Estimated by a model fitted to DFT

m-HfO2, nearest-neighbor pair of interstitial nitrogen and tin substituting for hafnium
functional: ML-estimated HSE06
remark: shallow levels aren't counted
transition level above valence band (+1/-1): 2.56 eV

Al2O3 in R-3c, Ni on interstitial sites, q = +1, corundum
functional: surrogate r2SCAN
rate-limiting migration barrier: 2.07 eV

4H-SiC, Sc on C's site next to interstitial Cl
functional: ML-predicted HSE06
remark: shallow levels aren't counted
0/-2 charge-state transition energy above the VBM: 2.88 eV